These calculated values have been blurred a little, so none is exact.

This section concerns a Be-vacancy complex (V(C)–Be(C)) in carbon (Fd-3m), whose (1-/2-) charge transition level above the VBM in approximate r2SCAN is about 1.9 eV.
Note that the approximate r2SCAN upper-bound migration barrier for 3D percolation for Ti(i) diffusion in zircon-type hafnium orthosilicate (charge state +4) (remark: r2SCAN's barrier changed by +0.55 eV from the smaller supercell to the larger, so it may not be converged in the cell's size) is about 2.16 eV.
If you need the (0/1-) charge transition level below the CBM for a pair made of a substitutional vanadium impurity at the Si site and a substitutional Mg impurity at the Si site in 4H-carborundum (P6_3mc), approximate HSE06 gives about 2.61 eV.
With approximate HSE06, the ΔE_seg (bulk Si → interface) for the Si0.75Ge0.25/Si(001) heterostructure with an interfacial Ge or Si atom replaced by N (areal density 1.69 × 10¹⁴ cm⁻²) (remark: another sort of site lies lower; the alloy is an ordered stand-in; a nearly equal site gives another shift) is -0.2 eV.
Applied to Ca on Ga's site next to N on O's site in β-Ga2O3 (C2/m), approximate HSE06 gives the E_bind for neutral pair from neutral constituents (> 0 is attractive) as 1.46 eV.
The approximate r2SCAN E_seg (relative to bulk In0.5Al0.5P) for substitutional Mg on the Al, Ga or In site at the In0.5Al0.5P/In0.5Ga0.5P(001) heterointerface (areal density 1.55 × 10¹⁴ cm⁻²) is about -0.1 eV.
